Estimates from a network trained on simulations for real and hypothetical materials (not first-principles results):

crystal & method & remark & valence band offset (GaAs$_{0.8125}$P$_{0.1875}$ relative to In$_{0.75}$Ga$_{0.25}$P) [eV] \\
\hline
GaAs0.8125P0.1875/In0.75Ga0.25P on GaAs(110) & ML-HSE06+SOC & this method failed a lab check & 0.26 \\